ML estimates for materials that may not exist (not calculations).

With ML-r2SCAN, we obtain for Mo2AlCr2 (R-3m) a lowest plasmon frequency of 19.5 eV.